Formula, Symmetry, Theory, Predicted energy gap including spin-orbit interaction [eV]
Ba5Ga2Re2Ir6, Pm-3m, ML-r2SCAN, 0.01